Properties predicted by machine learning for real and hypothetical materials.

| Formula | Symmetry | Case | Theory | Remark | Result |
|---|---|---|---|---|---|
| Cmcm Nb2B3(010) on Fd-3m Si(100) | - | - | ML-r²SCAN+rVV10 with HSE06 band edges | this method failed a lab check | electron injection barrier 0.58 eV |
| Ti12MnAl3 | P-6m2 | - | ML-DFT-r2SCAN | - | formation enthalpy -0.18 eV per atom |
| HfSiAs | I4/mmm | (103) surface plane | ML-r²SCAN+rVV10 | - | E_vac − EF 4.56 eV |
| 1L-BiOI/Ir (110) interface | - | - | ML-r²SCAN+rVV10 | - | unrelaxed work of separation W_sep 0.97 J/m2 |